Machine-learning estimates, not calculations

| Crystal | Symmetry | System | Theory | Rate-limiting migration barrier [eV] |
|---|---|---|---|---|
| HfO2 | P21/c | interstitially diffusing Te, q = -2, monoclinic | ML-predicted r2SCAN | 1.89 |